Learned estimates of DFT results

With ML-DFT-r2SCAN, we obtain for Ga2Mg3Sc7 (R-3m) a bulk modulus of 58 GPa.